Estimates, from a fitted model

# ML-estimated thermal conductivity κ [W/(m K)]
S<sub>6</sub>Sn<sub>3</sub>Te<sub>3</sub>Y<sub>2</sub> = 1.2
Cs3CoO3 = 0.8
FeO<sub>4</sub>Sc<sub>2</sub> (space group No. 227) = 5.7
As<sub>3</sub>Ge<sub>2</sub>Na<sub>5</sub>Sb<sub>2</sub>Zn = 1.1
SrH4SeO6 = 1.1
CdSe<sub>4</sub>Sm<sub>2</sub> = 1.7
Si<sub>8</sub>Sr<sub>3</sub>Ta<sub>14</sub> = 13
Ca<sub>4</sub>O<sub>13</sub>P<sub>2</sub>TiZn<sub>2</sub> = 1.8
CoHfMn = 12
Ag<sub>2</sub>CdSe<sub>4</sub>Sn = 0.8
IrSiTe<sub>3</sub> = 2.6
As<sub>2</sub>HgSe<sub>4</sub> = 0.70
KSe<sub>4</sub>Sn<sub>2</sub> = 0.9
AsBiSe<sub>3</sub> = 0.62
K<sub>2</sub>LiN = 2.7
Na<sub>2</sub>Se<sub>6</sub>TeZr = 0.8